CsAlP2Se3O4 [C2] by ML-r²SCAN+rVV10 => predicted min. direct gap 3.16 eV
CoRbS2 [P-4m2] by ML-DFT-HSE06 => predicted min. direct gap 2.02 eV
GaAlTe3 [Cc] by ML-DFT-HSE06 => predicted min. direct gap 1.71 eV
CaSc(O2)2F [Pnma] by ML-DFT-HSE06 => predicted min. direct gap 5.19 eV
Ba5Sn2S2 [Cmce] by ML-r²SCAN+rVV10 => predicted min. direct gap 0.72 eV
Li2Pa3O14Np2 [P-1] by ML-DFT-HSE06 => predicted min. direct gap 2.83 eV
CaTiO5P [C2/c] by ML-GW (G0W0@r²SCAN) => predicted min. direct gap 2.96 eV
Ra2Ti3Nb4O18 (radium titanium niobium oxide) [P2_1/c] by ML-r²SCAN+U => predicted min. direct gap 3.20 eV
Ba2YInO5 (barium yttrium indium oxide) [P-1] by ML-DFT-r2SCAN => predicted min. direct gap 3.26 eV
Si15O8I14 [Pc] by ML-DFT-HSE06 => predicted min. direct gap 2.29 eV
Zn2BaSi2S7 [Cmcm] by ML-DFT-HSE06 => predicted min. direct gap 3.90 eV
Tl2O (thallium oxide) [P-3m1] by ML-DFT-HSE06 => predicted min. direct gap 1.27 eV
Rb2Na2IrO4 (rubidium sodium iridium oxide) [P2_1/c] by ML-DFT-HSE06 => predicted min. direct gap 2.56 eV
Sr2BeH6 (strontium beryllium hydride) [R-3m] by ML-DFT-HSE06 => predicted min. direct gap 4.13 eV
CaAlSiO5H [P2_1/c] by ML-DFT-HSE06 => predicted min. direct gap 7.27 eV
RuSe2Cl12 [C2/m] by ML-DFT-HSE06 => predicted min. direct gap 1.85 eV
CaMnHf2Se6 (calcium manganese hafnium selenide) [P312] by ML-DFT-r2SCAN => predicted min. direct gap 1.33 eV
Cs3SbCl4F4 [P63mc] by ML-DFT-HSE06 => predicted min. direct gap 3.44 eV
Ga6V3YCaO19 [P2/c] by ML-DFT-HSE06 => predicted min. direct gap 4.38 eV
C18F42O2OsP2 [P-1] by ML-DFT-HSE06 => predicted min. direct gap 3.03 eV
Ba6Ga3Fe6F40 (barium gallium iron fluoride) [I222] by ML-DFT-r2SCAN => predicted min. direct gap 1.33 eV
Cs2LiYI6 [Fm-3m] by ML-r²SCAN+U => predicted min. direct gap 3.47 eV
C18H15IO2Re [P2_1] by ML-r²SCAN+rVV10 => predicted min. direct gap 2.11 eV
Mo5Re2O22 [C2] by ML-r²SCAN+U+rVV10 => predicted min. direct gap 2.50 eV